Approximate values from a learned model for known or invented materials.

crystal  symmetry  theory  states at Fermi level [per eV per atom]
ordered Ge0.75Sn0.25  R-3m  ML-PBEsol  0.126